Values estimated by a neural network for possibly hypothetical materials:

[ML-r²SCAN+rVV10] glassy P2O5–In2O3 (51 mol% P2O5, 49 mol% In2O3) (remark: a learned potential made the glass): formation energy = -2.21 eV atom⁻¹
[ML-r2SCAN] Sr2P2O7 [C2/m], temperature: 300: r2SCAN-BTE orientationally averaged lattice thermal conductivity at 300 K in the isotopically pure limit = 2.87 W/(m·K)
[ML-r2SCAN] W2Zr3Ni3 [Ibam], (010) surface plane: E_vac − E_F = 3.91 eV
[ML-r²SCAN+rVV10] AgSn4Se5 [P-4]: B_0 = 35.6 GPa
[ML-r²SCAN+rVV10 with HSE06 band edges] Cu(111) on top of ZrO2(101) (tetragonal zirconia structure): E_c − E_F at the interface = 1.67 eV
[ML-r2SCAN] Ru3La on amorphous Al2O3 with 7 O/nm² between them (remark: a learned potential made the glass; this method failed a lab check): effective work function = 3.87 eV
[ML-r2SCAN] amorphous SiO2/HfO2 with an oxide layer of 50% La and 50% V, at 10.9×10¹⁴ cations/cm² (remark: a learned potential made the glass; this method failed a lab check; the HfO2 is largely crystalline): V_t shift = -0.386 V
[ML-r2SCAN] Ta3Ti2MnGa2 [P1]: estimated bandgap energy = 0.00 eV
[ML-HSE06] Ga3VO7 [C2]: estimated bandgap energy = 4.36 eV
[ML-r2SCAN] NiIrZnGa [F-43m]: estimated bandgap energy = 0.00 eV
[ML-r2SCAN] CaTiAs2 [R3m]: Drude plasma frequency = 2.45 eV
[ML-r²SCAN+rVV10 with HSE06 band edges] In(101) on C(001) (diamond structure): E_c − E_F at the interface = 4.39 eV
[ML-HSE06 with spin–orbit coupling] In0.875Ga0.125As0.125P0.875/In0.625Ga0.375As0.8125P0.1875 on InP(110) (remark: this method failed a lab check): VBO (In0.875Ga0.125As0.125P0.875 − In0.625Ga0.375As0.8125P0.1875) = -0.31 eV
[ML-HSE06 with spin–orbit coupling] Al0.5Ga0.5As0.4375P0.5625/Zn0.75Cd0.25Se heterojunction on ZnSe(001) (remark: this method failed a lab check): CBO (Zn0.75Cd0.25Se − Al0.5Ga0.5As0.4375P0.5625) = -0.33 eV
[ML-r²SCAN+rVV10] rhombohedral Sb2Te3(0001)/Ta2B3(010) [Cmcm] stack (remark: this method failed a lab check): work of separation (WoS) = 2.25 J m⁻²
[ML-HSE06 with spin–orbit coupling] GaAs0.5Sb0.5/In0.6875Al0.25Ga0.0625As heterojunction on GaAs(001) (remark: this method failed a lab check): VBO (GaAs0.5Sb0.5 − In0.6875Al0.25Ga0.0625As) = 0.53 eV